Surrogate-model predictions for known or invented materials (not first-principles results):

Task: estimate the ML-DFT (r2SCAN) result for LaSc2Au6 [C2/m].
Answer: E_coh with spin-orbit coupling 4.47 eV atom⁻¹

Task: estimate the ML-DFT (r2SCAN) result for La8Co2Zr [C2/m].
Answer: E_coh with spin-orbit coupling 4.11 eV atom⁻¹

Task: estimate the ML-r²SCAN+rVV10 result for InZr2Se6 [C2/m, #12].
Answer: E_coh with spin-orbit coupling 4.51 eV atom⁻¹

Q: What does ML-r²SCAN+rVV10 give for MgGeS3 [C2/m, #12]?
A: The E_coh with spin-orbit coupling is 3.86 eV atom⁻¹.

Task: estimate the ML-DFT (r2SCAN) result for MgGe [Pm-3m, #221].
Answer: E_coh with spin-orbit coupling 2.73 eV atom⁻¹

Q: What does ML-DFT (r2SCAN) give for PdNi3Pt12 [P4/mmm, #123]?
A: The E_coh with spin-orbit coupling is 5.05 eV atom⁻¹.

Q: What does ML-DFT (r2SCAN) give for Sr2Si2Ag3Sn2Au [P-4m2, #115]?
A: The E_coh with spin-orbit coupling is 3.42 eV atom⁻¹.

Q: What does ML-r²SCAN+rVV10 give for Ba4Ge2Te9S2 [P-1, #2]?
A: The E_coh with spin-orbit coupling is 3.67 eV atom⁻¹.

Task: estimate the ML-DFT (r2SCAN) result for SrNb2O6 (strontium metaniobate) [P-31m, #162].
Answer: E_coh with spin-orbit coupling 6.64 eV atom⁻¹

Task: estimate the ML-r²SCAN+rVV10 result for Cs2K2ZnSb2 [R-3m, #166].
Answer: E_coh with spin-orbit coupling 2.03 eV atom⁻¹

Q: What does ML-r²SCAN+rVV10 give for Cd3La2Te6 [C2, #5]?
A: The E_coh with spin-orbit coupling is 3.37 eV atom⁻¹.

Q: What does ML-DFT (r2SCAN) give for Pt2NiSb [P21/m, #11]?
A: The E_coh with spin-orbit coupling is 4.49 eV atom⁻¹.

Q: What does ML-r²SCAN+rVV10 give for Ge6Te8Mo3W6Se12S6 [P4/nmm, #129]?
A: The E_coh with spin-orbit coupling is 4.35 eV atom⁻¹.

Q: What does ML-DFT (r2SCAN) give for Ca4Y5Si3Ir3 [P-3m1, #164]?
A: The E_coh with spin-orbit coupling is 4.80 eV atom⁻¹.

Q: What does ML-DFT (r2SCAN) give for ZrTaAs [Pnma]?
A: The E_coh with spin-orbit coupling is 6.23 eV atom⁻¹.

Task: estimate the ML-r²SCAN+rVV10 result for Ca6Bi2Se2S7 [R-3m, #166].
Answer: E_coh with spin-orbit coupling 4.42 eV atom⁻¹